Properties predicted by machine learning

With ML-r²SCAN, we obtain for ZnCu₆Au in P-6m2 a real part of the dielectric constant at a wavelength of 633 nm of -15.8. With ML-r²SCAN+rVV10, we obtain for Rb₅Tl₂IBr₆ in P31m an atomisation energy per atom of 3.00 eV atom⁻¹.